Read every value below as a machine-learned estimate of what the stated method would give, not as a calculation or measurement. Some random noise has been added.

The surrogate DFT-r2SCAN number for the interfacial segregation energy of a single C interstitial at the interface between Li (bcc) and Ge(111) (remark: an idealized interface) is -2.8 eV.
The surrogate DFT-r2SCAN functional places the bulk-to-interface segregation energy for an extra Pd atom between lattice sites at an interface site in the Au/Si(111) stack (remark: an idealized interface) at -1.4 eV.
For reference, the surrogate DFT-r2SCAN segregation energy per atom (most stable interface position minus a position inside the semiconductor) for W at an interstitial site at the interface that Si(110) forms with VN (rock salt) (remark: an idealized interface) is -1.17 eV.
Next is S on O's site next to interstitial Ni in hexagonal La2O3 (P-3m1), where surrogate DFT-HSE06 puts the binding energy of the complex (neutral pair from neutral constituents, energy cost of separating the pair) at -0.08 eV.
If surrogate DFT-HSE06 is used for the H_{Ge}-Taᵢ complex in germanium (Ge), the resulting pairing energy (neutral pair from neutral constituents, positive = bound) is 2.50 eV.
Surrogate DFT-r2SCAN segregation energy (energy change on moving the dopant from inside the semiconductor to its most stable interface site) for Se substituting for Si at the junction of Fe3Si (D03) and Si(111) (remark: an idealized interface): -1.7 eV.
Based on surrogate DFT-HSE06, the binding energy (positive if they attract) (between neutral defects) for the Sr_Ge–O_Ge pair in zinc-blende SiGe (ordered mixed crystal) is estimated at 3.4 eV.
With surrogate DFT-HSE06, the sequential binding energy (energy with which the preformed neutral cluster holds one further neutral interstitial) for a single O interstitial attached to a cluster of three B substituted next to a vacancy in diamond-cubic Ge (Fd-3m) is 3.3 eV.
What does surrogate DFT-r2SCAN give for the relaxed work of separation of Sb(0001) bonded to Al2O3(100) (β-gallia type) with 1.0e15 Si atoms per square centimetre in between (remark: not checked against measurements)? about 0.10 J/m2.
For a vanadium interstitial defect complexed with a zinc substitutional in α-Ge, we find the surrogate DFT-HSE06 binding energy (positive if they attract) (between neutral defects) to be 1.65 eV.
If you need the E_bind (neutral defects, > 0 is attractive) for the Nb-Pt pair (Nb_i–Pt_i) in ceria (CeO2) (Fm-3m, #225), surrogate DFT-HSE06 gives 0.4 eV.
Turning to an aluminum–rhenium defect pair (Al_i–Re_Zr) in ZrSiO4 (I41/amd), the surrogate DFT-HSE06 pairing energy (neutral pair from neutral constituents, > 0 is attractive) amounts to 5.16 eV.
For an interstitial Ti atom at the Si(110) face beneath a layer of ZrC (rock salt) (remark: an idealized interface), we find the surrogate DFT-r2SCAN segregation energy per dopant atom to be about -2.26 eV.
Going by surrogate DFT-HSE06, the binding energy (positive if they attract) (between neutral defects) for a Pt(i)-Ta(i) pair in cubic AsB should be 1.6 eV.
